A fitted model's guesses:

RhNdO4 (space group I4122) | ML-r²SCAN+U | K0 129 GPa
LuIn23Al8P32 (space group P-42m) | ML-DFT-r2SCAN | K0 73 GPa
Na4C2N (space group I4/mmm) | ML-DFT-r2SCAN | K0 26.5 GPa
Sn4BiPTe4 (space group I4) | ML-DFT-r2SCAN | K0 34.0 GPa
GaCsTe2 (space group I-42d) | ML-r²SCAN+rVV10 | K0 20.6 GPa
VYF6 (space group Fm-3m) | ML-r²SCAN+U | K0 96 GPa
Be4MgTe5 (space group R3m) | ML-r²SCAN+rVV10 | K0 55 GPa
Mo2BaO7 (space group Pa-3) | ML-DFT-PBEsol | K0 25.8 GPa
Lu4CTe2S (space group P2/m) | ML-DFT-r2SCAN | K0 88 GPa
GaInZnGeN4 (space group I-4) | ML-r²SCAN+rVV10 | K0 179 GPa
Ta5Zr11N16 (space group I4mm) | ML-DFT-PBEsol | K0 288 GPa
Zr6AlS2 (space group P-62m) | ML-DFT-PBEsol | K0 128 GPa
La2AgLiS4 (space group C2/c) | ML-DFT-r2SCAN | K0 56 GPa
NbCu5Ge5 (space group I-42d) | ML-DFT-PBEsol | K0 124 GPa
Pd8CuNi5Hg2 (space group P-6m2) | ML-DFT-r2SCAN | K0 165 GPa
Ti4BBi2 (space group I4/m) | ML-DFT-r2SCAN | K0 84 GPa